Neural-network predictions (not first-principles results):

formula & method & remark & result \\
\hline
phosphorus in platinum at 600 K & ML-r²SCAN & - & ΔG$_{seg}$ at grain boundaries -1.43 eV \\
Pb$_{17}$Si$_{20}$Te$_{52}$S$_{11}$ glass (at.%) & ML-r²SCAN+rVV10 & a learned potential made the glass & density 4.99 g cm⁻³ \\
cubic GeTe(100) on top of hexagonal Al$_{5}$C$_{3}$N(0001), coincidence cell 2 & ML-r²SCAN+rVV10 with HSE06 band edges & - & band offset VBM(GeTe) − VBM(Al$_{5}$C$_{3}$N) 0.98 eV \\
(Ta$_{2}$O$_{5}$)$_{0.754}$(HfO$_{2}$)$_{0.158}$(TiO$_{2}$)$_{0.088}$ glass & ML-r²SCAN & a learned potential made the glass & ε$_{s}$ 19.2 \\